At the ML-r2SCAN+rVV10 with HSE06 band edges level, the cubic Ir (110)/tetragonal PbClF (001) interface (remark: this method failed a lab check) shows an n-type Schottky barrier of 1.22 eV.
At the ML-r2SCAN+rVV10 with HSE06 band edges level, the orthorhombic NiSi (111)/hexagonal BN (0001) interface, coincidence cell 2 (remark: this method failed a lab check) shows an n-type Schottky barrier of 2.76 eV.
According to ML-r2SCAN+rVV10 with HSE06 band edges, the hexagonal Hf<sub>2</sub>S (10-12)/cubic PrN (100) interface (remark: this method failed a lab check; 4f levels left out) has an n-type Schottky barrier of -0.52 eV.
According to ML-r2SCAN+rVV10 with HSE06 band edges, the cubic PtSn<sub>2</sub> (111)/cubic C (100) interface (remark: this method failed a lab check) has an n-type Schottky barrier of 4.41 eV.
At the ML-r2SCAN+rVV10 with HSE06 band edges level, the tetragonal Pt<sub>2</sub>Si (101)/trigonal Te (10-10) interface (remark: this method failed a lab check) shows an n-type Schottky barrier of 0.33 eV.
According to ML-r2SCAN+rVV10 with HSE06 band edges, the B2 TmTl (111)/rhombohedral TlSbTe<sub>2</sub> (0001) interface (remark: this method failed a lab check; 4f levels left out) has an n-type Schottky barrier of -0.21 eV.
According to ML-r2SCAN+rVV10 with HSE06 band edges, the α-Al (111)/cubic Mg<sub>3</sub>NF<sub>3</sub> (100) interface, coincidence cell 2 (remark: this method failed a lab check) has an n-type Schottky barrier of 1.95 eV.
At the ML-r2SCAN+rVV10 with HSE06 band edges level, the face-centered cubic Ag (111)/thortveitite-type Lu<sub>2</sub>Si<sub>2</sub>O<sub>7</sub> (110) interface, coincidence cell 2 (remark: this method failed a lab check) shows an n-type Schottky barrier of 2.50 eV.
According to ML-r2SCAN+rVV10 with HSE06 band edges, the cubic RuAl (100)/tetragonal LaCuOS (001) interface (remark: this method failed a lab check) has an n-type Schottky barrier of 1.58 eV.
At the ML-r2SCAN+rVV10 with HSE06 band edges level, the hexagonal YGa<sub>2</sub> (11-20)/cubic K<sub>2</sub>SnCl<sub>6</sub> (100) interface, coincidence cell 2 (remark: this method failed a lab check) shows an n-type Schottky barrier of 0.33 eV.
At the ML-r2SCAN+rVV10 with HSE06 band edges level, P-3m1 ZrTe2(0001) on P-3m1 Mg3Sb2(10-11) (remark: this method failed a lab check) shows an n-type Schottky barrier of 0.78 eV.
According to ML-r2SCAN+rVV10 with HSE06 band edges, the tetragonal Pt<sub>2</sub>Si (101)/hexagonal AlN (10-10) interface, coincidence cell 2 (remark: this method failed a lab check) has an n-type Schottky barrier of 3.25 eV.